{"formula": "LaAl₀.₅Y₀.₅O₃/Ba₀.₅Pb₀.₅ZrO₃ heterojunction grown on SrHf₀.₅Sn₀.₅O₃(001)", "xc": "an ML model of a dielectric-dependent hybrid with spin–orbit coupling", "remark": "this method failed a lab check", "conduction band offset (Ba₀.₅Pb₀.₅ZrO₃ relative to LaAl₀.₅Y₀.₅O₃) [eV]": -1.97}
{"formula": "ZnCdTe (6.25% Zn)/ZnMgTe (31.25% Zn) heterojunction grown on Zn₀.₃₁₂₅Mg₀.₆₈₇₅Te(001)", "xc": "ML-HSE06 with spin–orbit coupling", "remark": "this method failed a lab check", "conduction band offset (Zn₀.₃₁₂₅Mg₀.₆₈₇₅Te relative to Zn₀.₀₆₂₅Cd₀.₉₃₇₅Te) [eV]": 0.77}